ML estimates for real and hypothetical materials (not calculations).

Calculations on Mg3Tl5Br12 (P-62m) with ML-r²SCAN+rVV10 yield a plasma frequency ωp of 1.05 eV.
With ML-r2SCAN meta-GGA, we obtain for W6MnIr5 (Immm) a plasma frequency ωp of 5.05 eV.
With ML-r2SCAN meta-GGA, we obtain for Sn2NiCrTi2Mg2 (F-43m) a plasma frequency ωp of 1.67 eV.
With ML-r2SCAN meta-GGA, we obtain for Al2PtIr9 (P4/mmm) a plasma frequency ωp of 4.45 eV.